Machine-learning estimates, not calculations

P63/mmc YCuO2(11-22) on P-42m AgIn5Se8(001) was studied in surrogate r2SCAN+rVV10, where its work of separation equals 0.6 J/m². Within surrogate r2SCAN+rVV10, P-31c Ti6O(10-10) on Pm-3m TmTl(111) is found to have a work of separation of 3 J/m².